Properties predicted by machine learning for known or invented materials

We ran ML-r2SCAN on cubic Fe4InP12 (space group Im-3) and found that its permittivity at 633 nm (ε2) is 11.3. We ran ML-r2SCAN on triclinic Sr12SiRh18S3O38 (space group P-1) and found that its hydrostatic bulk modulus is 117 GPa. We ran ML-r2SCAN+rVV10 on hexagonal Cr2H10Cl2N2Pt (space group P63) and found that its electron mass (in the ab plane) is 3.6 m_e. When rhombohedral Y2Cr3In2Ge3Rh8 (space group R-3m) is calculated with ML-r2SCAN, the least unscreened plasma energy over polarisations is 1.57 eV. When rhombohedral TiLaAs2 (space group R-3m) is calculated with ML-r2SCAN+rVV10, the permittivity at 633 nm (ε2) is 13.9. We ran ML-r2SCAN on monoclinic V2Ba2P4O17 (space group P21/c) and found that its electron mass (along c) is 9.6 m_e. We ran ML-r2SCAN+rVV10 on non-crystalline silicon-antimony-selenium (19 at.% Si, 16 at.% Sb and 65 at.% Se) (remark: a learned potential made the glass) and found that its mean coordination is 2.6. When orthorhombic CuTiP (space group Pnma) is calculated with ML-r2SCAN, the absorption of a small sphere in water (400 to 700 nm) is 14.3 μm²/μm³.